## Fd-3m Ge(100) on R-3 MgTiO3(01-12)
ML-r2SCAN+rVV10 results
remark: this method failed a lab check
work of separation: 0.92 J/m2

## Fe(111) (Im-3m)/Zn(0001) (P6_3/mmc)
ML-r2SCAN+rVV10 results
remark: this method failed a lab check
work of separation: 3.03 J/m2

## FeSe2(101) (Pnnm)/LaCuO2(01-12) (R-3m)
ML-r2SCAN+rVV10 results
remark: this method failed a lab check
work of separation: 0.68 J/m2

## TaNi3(001) (Pmmn)/As2Te3(001) (C2/m)
ML-r2SCAN+rVV10 results
remark: this method failed a lab check
work of separation: 2.31 J/m2

## MoO2(10-1) (P2_1/c)/LiZnP(110) (F-43m)
ML-r2SCAN+rVV10 results
remark: this method failed a lab check
work of separation: 0.93 J/m2

## Pbcm TlF(100) on Fm-3m LiF(100)
ML-r2SCAN+rVV10 results
remark: this method failed a lab check
work of separation: 0.24 J/m2

## SiC2N4(100) (Pn-3m)/MoS2(0001) (P6_3/mmc)
ML-r2SCAN+rVV10 results
remark: this method failed a lab check
work of separation: 0.19 J/m2

## Y5Si3(10-10) (P6_3/mcm)/BaTiO3(110) (P4mm)
ML-r2SCAN+rVV10 results
remark: this method failed a lab check
work of separation: 2.31 J/m2

## HfC(100) (Fm-3m)/RuTe2(111) (Pa-3)
ML-r2SCAN+rVV10 results
remark: this method failed a lab check
work of separation: 1.22 J/m2

## Fm-3m La(111) on Imma Zn2SnO4(010) [spinel (110)]
ML-r2SCAN+rVV10 results
remark: this method failed a lab check
work of separation: 4.35 J/m2

## YSi2(001) (I4_1/amd)/CoSi(110) (P2_13)
ML-r2SCAN+rVV10 results
remark: this method failed a lab check
work of separation: 2.55 J/m2

## F-43m BeSe(110) on P3221 SiO2(01-11), fit 2
ML-r2SCAN+rVV10 results
remark: this method failed a lab check
work of separation: 1.25 J/m2

## PdHg(110) (P4/mmm)/Cu(100) (Fm-3m), coincidence cell 4
ML-r2SCAN+rVV10 results
remark: this method failed a lab check
work of separation: 2.61 J/m2

## Pm-3m CsPbBr3(110) on F-43m GaN(110)
ML-r2SCAN+rVV10 results
remark: this method failed a lab check
work of separation: 0.67 J/m2

## Bi2O2Se(101) (I4/mmm)/WSi2(101) (I4/mmm)
ML-r2SCAN+rVV10 results
remark: this method failed a lab check
work of separation: 1.20 J/m2

## NbP(001) (I4_1md)/ScPt3(100) (Pm-3m), coincidence cell 3
ML-r2SCAN+rVV10 results
remark: this method failed a lab check
work of separation: 4.94 J/m2